Surrogate-model predictions

| compound | symmetry | system | method | remark | result |
|---|---|---|---|---|---|
| zinc-blende ZnTe | - | diffusion of interstitial W, q = +2 | ML-estimated r²SCAN | - | migration barrier 1.19 eV |
| wurtzite aluminium nitride | - | diffusion of interstitial Cd, q = 0 | ML-predicted HSE06 | - | migration barrier 0.56 eV |
| baddeleyite-type hafnium(IV) oxide | - | (O_{i}–Fe_{i}) defect complex | estimated HSE06 | - | binding energy Eb for Fe_{i}^0 + O_{i}^-2 → (Fe_{i}-O_{i})^-2 (energy cost of separating the pair) 0.36 eV |
| alpha-quartz GeO2 | P3121 | Ga on Ge's site next to K on Ge's site | ML-HSE06 | - | binding energy Eb for Ga_{Ge}^-1 + K_{Ge}^-2 → (Ga_{Ge}-K_{Ge})^-3 (energy cost of separating the pair) -0.41 eV |
| wurtzite gallium mononitride | No. 186 | (V_{Ga}–Si_{Ga}) defect complex | estimated HSE06 | - | binding energy Eb for Si_{Ga}^+1 + V_{Ga}^0 → (Si_{Ga}-V_{Ga})^+1 (energy cost of separating the pair) 0.42 eV |
| cubic diamond (carbon) | - | (Be_{i}–N_{C}) defect complex | estimated HSE06 | shallow levels aren't counted | (+1/+2) thermodynamic transition level above the valence band edge 0.36 eV |
| tetragonal tin(II) oxide | - | (V_{O}–Mo_{Sn}) defect complex | ML-predicted HSE06 | - | binding energy Eb for Mo_{Sn}^+1 + V_{O}^0 → (Mo_{Sn}-V_{O})^+1 (energy cost of separating the pair) 0.29 eV |
| CuAu-I ordered In0.5Ga0.5As | - | (Hf_{Ga}–Ba_{Ga}) defect complex, chemically ordered alloy | surrogate HSE06 | - | binding energy Eb for Ba_{Ga}^-1 + Hf_{Ga}^+1 → (Ba_{Ga}-Hf_{Ga})^0 (energy cost of separating the pair) 0.29 eV |